Crystal & Space group & System & Functional & Remark & Result \\
\hline
CsAlAs$_2$S$_7$ & C2 & - & ML-r2SCAN+rVV10 & - & hole mass 2.09 m_e \\
BL ThNI & - & - & ML-r2SCAN+rVV10 & this method failed a lab check & work of separation 0.277 J/m² \\
Pd$_8$Ga$_2$Se & P4/mmm & - & ML-DFT-r2SCAN & - & resistivity at 300 K 32.5 μΩ cm \\
InAs/Zn$_{0.6875}$Mg$_{0.3125}$Te on a (110) Al$_{0.9375}$Ga$_{0.0625}$Sb substrate & - & - & ML-HSE06 with spin–orbit coupling & this method failed a lab check & hole barrier from the first layer into the second 0.37 eV \\
Y$_3$Ti$_3$AuC(3$\bar{2}$$\bar{1}$2) surface & R$\bar{3}$ & - & ML-RPBE & - & adsorption energy of OH by RPBE -2.51 eV \\
SrB & R$\bar{3}$m & - & ML-r2SCAN+D4 & - & formation energy -0.16 eV per atom \\
Hf$_5$Ge$_3$(0001) on SiO$_2$(001) [I$\bar{4}$2d] & - & - & ML-r2SCAN+rVV10 with HSE06 band edges & this method failed a lab check & electron barrier 2.57 eV \\
amorphous Si34Hf28P21B17 oxide & - & - & ML-DFT-r2SCAN & a learned potential made the glass & static dielectric constant 6.28 \\
Li$_2$BaTa$_2$O$_7$(11$\bar{2}$0) surface & P$\bar{3}$ & - & ML-DFT-r2SCAN & - & ionization potential 6.51 eV \\
amorphous SiO2/HfO2 with an oxide layer of 75% Sn and 25% In & - & - & ML-DFT-r2SCAN & a learned potential made the glass; this method failed a lab check; the HfO2 is largely crystalline & threshold shift -0.043 V \\
BaRhNiO4 & Pnma & (101) surface & ML-DFT-r2SCAN & - & surface energy 0.93 J/m² \\
Ba$_2$ScO$_3$F(100) surface & P4/nmm & from the bulk band edges & ML-DFT-r2SCAN & - & ionization potential 4.04 eV \\